ML-DFT-r2SCAN predicts that Ca2O4Zr [P4122] has a κ_L (avg., isotopically pure, 300 K, r2SCAN-BTE) of 9.0 W/m·K.